Rough figures, taken from calculations and perturbed at random.

Method: approximate r2SCAN+rVV10 with HSE06 band edges; property: conduction offset (film less substrate); structure: a Cmc2₁ bismuth metasilicate (110)/I4̄2d magnesium germanium arsenide (110) heterostructure; value: about -0.19 eV.
In this work, the solute-vacancy binding energy (positive if they attract) for migration of the Al_Mo–V_Mo pair in molybdenum at the approximate r2SCAN level is about 0.2 eV.
What does approximate HSE06 give for the binding energy (positive if they attract) (Nb_Zr(+1) + F_i(-1) → Nb_Zr–F_i(0)) of the Nb–F complex (Nb_Zr–Fᵢ) in m-zirconium oxide (remark: Nb_Zr–F_i can rearrange into a lower defect; F_i can rearrange into a lower defect)? 0.23 eV.
Evaluating the transition level above valence band (+2/0) for the Ti–O complex (Ti_Hf–Oᵢ) in ferroelectric orthorhombic hafnium dioxide with approximate r2SCAN gives 0.81 eV.
The approximate HSE06 data give the binding energy (positive if they attract) (between neutral defects) for Al on Ti's site next to Nb on Ti's site in rutile TiO2 (P42/mnm) (remark: sensitive to the host's soft mode) as 2.43 eV.
In the case of the Ca–N complex (Ca_Hf–N_O) in monoclinic hafnium dioxide, the metastable transition level below conduction band (0/-1) from approximate HSE06 is 2.68 eV.
Turning to the interface of strontium titanate with BaHf₀.₂₅Ge₀.₇₅O₃, strained to NdGaO₃ (001) (remark: this method failed a lab check: barrier for electrons), the approximate dielectric-dependent hybrid with spin–orbit coupling electron barrier from the first layer into the second amounts to about 0.3 eV.
Within approximate r2SCAN+rVV10, the work of separation for Au(001) on HfO2(111) (baddeleyite structure) (remark: this method failed a lab check: a work of adhesion's change between two substrates) comes to about 0.99 J/m².
Approximate r2SCAN (VASP, on a learned potential's structure, cutoff ev: 450, grain ang: 13.5, mesh ang: 32, relaxed ang: 9) predicts the segregation energy per defect for Cu Σ5(210) GB + C_i (site 3, ×2 cell) to be about -1.17 eV.
Approximate r2SCAN (Ansatz, on a learned potential's structure, mesh ang: 23) segregation energy per defect for a Mo Σ3(111) grain boundary with a vacancy at the tight site: about -3.34 eV.
Going by approximate r2SCAN, the segregation energy (from the interior of In0.5Ga0.5As) for N substituting for As or P at the In₀.₅Ga₀.₅As/InP(001) interface (at a coverage of 1.43 × 10¹⁴ atoms cm⁻²) should be about -0.07 eV.
Modelling Sn in place of Ge or Si at the interface of Ge on Si(001) (1.69×10¹⁴ per cm²) with approximate r2SCAN, one finds that the shift of the band offsets (Ge less Si) is about 0.00 eV.
Using approximate r2SCAN+rVV10 with HSE06 band edges, we find that the valence offset (film less substrate) for a R3̄m antimony telluride (0001)/R3m germanium telluride (112̄0) heterostructure is -0.21 eV.
